Surrogate-model predictions

We ran surrogate r2SCAN+rVV10 on TbTe(100) deposited on SrAs(10-10) (remark: this method failed a lab check: work of separation) and found that its interfacial work of separation is 0.9 J/m².

When P42/mnm SnO2(101) on Fm-3m Na2Se(111) is calculated with surrogate r2SCAN+rVV10, the interfacial work of separation is 0.69 J/m².

We ran surrogate r2SCAN+rVV10 on P63/mmc NiAs(10-10) on P63/mmc Pt2B(10-10) and found that its interfacial work of separation is 1.82 J/m².

When R-3m BaGeF6(11-20) on F-43m BP(110) is calculated with surrogate r2SCAN+rVV10, the interfacial work of separation is 0.24 J/m².

We ran surrogate r2SCAN+rVV10 on Tc(0001) deposited on Ba2ZnSb2(011) (remark: this method failed a lab check: work of separation) and found that its interfacial work of separation is 1.85 J/m².

We ran surrogate r2SCAN+rVV10 on LaMg3(110) deposited on K3AuO(100) (remark: this method failed a lab check: work of separation) and found that its interfacial work of separation is 0.76 J/m².

When I41/amd Sn(100) on P213 ZrOS(110) is calculated with surrogate r2SCAN+rVV10 (remark: this method failed a lab check: work of separation), the interfacial work of separation is 0.57 J/m².

We ran surrogate r2SCAN+rVV10 on R-3m NaLuS2(0001) on C2/c GdNbO4(22-1) and found that its interfacial work of separation is 0.6 J/m².

We ran surrogate r2SCAN+rVV10 on a Ti(0001) coating on Pt-ended PtCoO2(0001) (delafossite structure) (remark: this method has passed no lab check, and failed one on pairs that react) and found that its interfacial work of separation is 7.88 J/m².

We ran surrogate r2SCAN+rVV10 on CaBr2(100) deposited on BaSiF6(11-20) and found that its interfacial work of separation is 0.39 J/m².

We ran surrogate r2SCAN+rVV10 on tetragonal PbTiO3(100) deposited on SrMg2Sb2(0001) and found that its interfacial work of separation is 1.36 J/m².

We ran surrogate r2SCAN+rVV10 on P213 PdGa(110) on Im-3m Ta(110) and found that its interfacial work of separation is 3.81 J/m².

We ran surrogate r2SCAN+rVV10 on Im-3m Mo(111) on Pnma YCrO3(110) (remark: this method failed a lab check: work of separation) and found that its interfacial work of separation is 2.07 J/m².

We ran surrogate r2SCAN+rVV10 on MnPt(110) deposited on TiAl3(101) and found that its interfacial work of separation is 3.65 J/m².

We ran surrogate r2SCAN+rVV10 on CoSi2(110) deposited on TiO2(112) [I4_1/amd] (remark: this method failed a lab check: work of separation) and found that its interfacial work of separation is 1.11 J/m².

We ran surrogate r2SCAN+rVV10 on Au(100) deposited on KCl(110) (remark: this method failed a lab check: work of separation) and found that its interfacial work of separation is 0.43 J/m².

We ran surrogate r2SCAN+rVV10 on LaRu2(111) deposited on MnPt(110) and found that its interfacial work of separation is 3 J/m².

When Nb2Se(001) deposited on Ta3Al2C(100) is calculated with surrogate r2SCAN+rVV10, the interfacial work of separation is 2.32 J/m².

When Ta2N(11-2-1) deposited on ZrS(001) is calculated with surrogate r2SCAN+rVV10, the interfacial work of separation is 1.82 J/m².

When ThRh3(110) deposited on HfTe2(0001) is calculated with surrogate r2SCAN+rVV10, the interfacial work of separation is 1.82 J/m².

We ran surrogate r2SCAN+rVV10 on PrCd(100) deposited on VB(111) and found that its interfacial work of separation is 2.93 J/m².

When Ca4Sb2O(001) deposited on ZnGa2S4(100) is calculated with surrogate r2SCAN+rVV10, the interfacial work of separation is 0.36 J/m².

When MgAg(110) deposited on Na2Te(110) is calculated with surrogate r2SCAN+rVV10 (remark: this method failed a lab check: work of separation), the interfacial work of separation is 0.57 J/m².

We ran surrogate r2SCAN+rVV10 on Pna21 ZnSiN2(100) on C2/m MnPS3(001) and found that its interfacial work of separation is 0.52 J/m².